# Predictions of a model fitted to DFT for materials that may not exist

[ML-HSE] C₂₂H₁₄N₄O₄ [P4̄2m]: estimated band gap Eg = 2.9 eV